V₂Fe₃Co intermetallic (R3̄m, #166) / ML-r²SCAN / largest local spin moment inside an integration sphere 2.53 μ_B
chromium copper yttrium oxide CrCu₃Y₄O₁₂ (Im3̄, #204) / ML-r²SCAN / magnon bandwidth 17.4 meV
AgZn2AlSe4 (I-42m), Ag vacancy, in the growth that favours it most / ML-r2SCAN+rVV10 with HSE06 band edges (remark: further charges may be stable) / energy of formation for net charge -1 with the electron chemical potential at the VBM 1.19 eV
CuInF5 (C2/c) / ML-r²SCAN / predicted band gap volume deformation potential 1.03 eV
lanthanum scandium germanide LaSc₂Ge₄ (P4̄2m, #111) / ML-r²SCAN / minimum plasma frequency 2.16 eV
Bi1 Cr2 In1 Se10 Sr4 (C2/c, #15) / ML-r²SCAN / r2SCAN gap without SOC 1.09 eV
AsB15Se16 (Cm) / ML-r2SCAN+D4 / Young's modulus of elasticity 75 GPa
yttrium germanide YGe₂ (I4₁/amd, #141), (103) face / ML-r²SCAN / isotropic surface stress f (tensile positive) 1.32 N/m
ruthenium titanium oxide RuTiO₅ (Pmn2₁, #31) / ML-r2SCAN+rVV10 / magnitude of the spin polarization at the Fermi level 1.4 %
Ba1 S10 Se3 Th3 (R3̄m, #166) / ML-r²SCAN / F_vib(1000 K) -399 meV per atom
FeCoAl₃ intermetallic (P2₁/m, #11) / ML-r²SCAN / Young's modulus of elasticity 210 GPa
Sb2 Si1 Zn1 (P312, #149) / ML-r2SCAN+D4 / magnetic moment per atom 0.000 Bohr magnetons per atom